amorphous Ta96Ti4 oxide | ML-r²SCAN+rVV10 (remark: a learned potential made the glass) | Young modulus 93 GPa
amorphous Hf62Te24S14 | ML-r²SCAN (remark: a learned potential made the glass) | static k value 18
Y3Ge5 on BAs(110) | ML-r²SCAN | interface energy per unit area 0.1 J m⁻²
Ag6MoF12 (I4/m) | ML-r²SCAN | estimated E_gap 0.1 eV